Machine-learned estimates follow: all values approximate what the named method would give, and none is a calculation or measurement. Some random noise has been added.

The surrogate r2SCAN data give the relaxed work of separation (cost per unit area of detaching the film, with the impurity on the more favourable face) for the Pd(001)-on-YTaO4(010) (M′-fergusonite structure) interface carrying an amount of F equivalent to 3/4 ML (remark: not checked against measurements) as 0.64 J/m².
For a film of Pb(111) on Ta-ended 211 MAX-type Ta2AlC(0001) with S at a dose of 8.2e14 cm^-2 at the interface (remark: not checked against measurements), we find the surrogate r2SCAN film-substrate work of separation (including relaxation, with the impurity remaining on the surface where it is more stable) to be 0.4 J/m².
The relaxed interfacial work of separation obtained with surrogate r2SCAN for V(110)/spinel-type MgAl2O4(001) with O at an areal density of 13.8 nm^-2 between film and substrate (remark: not checked against measurements) is about 0.1 J/m2.
The surrogate r2SCAN+rVV10 prediction for the work of separation of the interface between In(101) and VB(111) (CrB structure) containing B at a coverage of 1.33 ML (remark: this method has passed no lab check, and failed one on pairs that react) is 0.99 J/m2.
[surrogate r2SCAN] The relaxed separation work for caesium chloride-type RuSi(110) covered first with Mg at a dose of 1.1e15 cm^-2 and then with Pb(001) (remark: not checked against measurements) is 1.1 J/m2.
In the surrogate r2SCAN+rVV10 description of an overlayer of Na(110) on B-ended MoB2(0001) (rhombohedral MoB2 structure) with S at a dose of 5.7e14 cm^-2 at the buried interface (remark: this method has passed no lab check, and failed one on pairs that react), the work of separation (relaxed, with the impurity staying on whichever surface gives the lower energy) is about 1.13 J/m2.
Within surrogate r2SCAN, the relaxed separation work (lower of the values for leaving the impurity on the film or on the substrate) for Mo-ended Mo2B(001) (CuAl2 structure) coated with TiN(001), with 6.5 atoms/nm² of C at the boundary (remark: not checked against measurements) comes to 0.7 J/m2.
The value we adopt for the surrogate r2SCAN relaxed work of separation (impurity left on the energetically preferred surface) of an interface holding 6.5 atoms of Cl per square nanometre between CuAu(101) and lithiophosphate-type Li3PO4(110) (remark: not checked against measurements) is 0.1 J/m².
The entry for MgB2(10-11) (aluminium diboride structure) covered first with 3.7 atoms of H per square nanometre and then with Tl(0001) (remark: this method has passed no lab check, and failed one on pairs that react) records the surrogate r2SCAN+rVV10 interfacial work of separation as 0.84 J/m².
[surrogate r2SCAN] The relaxed work of separation (cost per unit area of detaching the film, with the impurity on the more favourable face) for a layer of Tl(0001) on a substrate of Fe2P-type Pd2Si(0001) with C at a dose of 4.8e14 cm^-2 sandwiched between them (remark: not checked against measurements) is about 0.94 J/m2.
For the Cr(110)/TiB(210) (FeB structure) junction incorporating Cl at a dose of 6.4e14 cm^-2 (remark: this method has passed no lab check, and failed one on pairs that react), the relaxed work of separation expected from surrogate r2SCAN+rVV10 is 0.6 J/m².
Note on Ba(110) on N-ended Ti3AlN(001) (antiperovskite structure) with an amount of F equivalent to 2.12 ML where the two meet (remark: this method has passed no lab check, and failed one on pairs that react): relaxed adhesion energy (work per area to split the interface, minimized over which surface keeps the impurity) with surrogate r2SCAN+rVV10 is 0.69 J/m².
What does surrogate r2SCAN+rVV10 give for the relaxed work of separation (impurity left on the energetically preferred surface) of the Ca(111)/Sc2O3(110) (bixbyite structure) interface with 5.9e14 atoms/cm² of B (remark: this method failed a lab check: a work of adhesion's change between two substrates)? 1.3 J/m2.
What does surrogate r2SCAN+rVV10 give for the film-substrate work of separation (including relaxation, with the impurity remaining on the surface where it is more stable) of Mg(0001)/FeB-type TiB(210) with 6.4e14 atoms/cm² of B between film and substrate (remark: this method has passed no lab check, and failed one on pairs that react)? about 2.51 J/m².
The entry for the Pt3Sn(111)/thortveitite-type Y2Si2O7(110) interface after the addition of 2.5 atoms of Cr per square nanometre (remark: not checked against measurements) records the surrogate r2SCAN relaxed separation energy per unit area as about 1.2 J/m2.
The table lists the surrogate r2SCAN+rVV10 relaxed adhesion energy (work per area to split the interface, minimized over which surface keeps the impurity) for an interface holding S at a coverage of 0.43 ML between Pt(111) and TiSi-ended Mn5Si3-type Ti5Si3(0001) (remark: this method has passed no lab check, and failed one on pairs that react) as 1.72 J/m2.
The predicted relaxed work of adhesion for the interface between Ir(111) and V-ended aluminium diboride-type VB2(0001) containing a sheet density of 9.3e14 B atoms per cm² (remark: not checked against measurements), using surrogate r2SCAN, is 4.45 J/m².
